Within ML-r²SCAN+rVV10, amorphous Zr48Bi31Co21 oxide (remark: a learned potential made the glass) is found to have a density of 6.63 g/cm³.
Al0.9375Ga0.0625As0.3125P0.25Sb0.4375/GaP on GaAs(110) was studied in ML-HSE06 + spin-orbit coupling (remark: this method failed a lab check), where its electron barrier from the first layer into the second equals 0.30 eV.
a β-Ga1.75In0.25O3/β-AlGaO3 heterostructure, coherently strained to (001)-oriented β-Al0.75Ga1.25O3 was studied in an ML model of a dielectric-dependent hybrid + spin-orbit coupling (remark: this method failed a lab check), where its electron barrier from the first layer into the second equals 1.18 eV.
Within ML-r²SCAN, amorphous SiO2/HfO2 with an oxide layer of 50% Lu and 50% Mg (remark: a learned potential made the glass; this method failed a lab check; the HfO2 is largely crystalline) is found to have a threshold shift of -0.292 V.
crystalline Ni3Ti/a-ZrO2, interfacial oxygen 2 nm⁻² was studied in ML-r²SCAN (remark: a learned potential made the glass), where its unrelaxed work of separation equals 3.93 J/m².
Sm6PbN2S3 (space group C2/m) was studied in ML-r²SCAN+rVV10, where its shear modulus equals 58 GPa.
La2Ni4P3 (114) (space group I-4m2) was studied in ML-r²SCAN, where its adsorption energy of H by r2SCAN equals -0.77 eV.
Within ML-r²SCAN, La3Co4C4N3 (space group I4/mmm) is found to have a bulk modulus of 179 GPa.